1. BaPd4Al2Si2(201) slab (P4/mmm): ML-r²SCAN workfunction 3.65 eV
2. LiAl3As2S2 (P-4m2), (001) surface: ML-r²SCAN ionization potential 4.11 eV
3. YBSb2O6 (P2_1): ML-r²SCAN K_0 55 GPa
4. Rb4NpO5 (P-1): ML-r²SCAN ΔE_f -2.32 eV atom⁻¹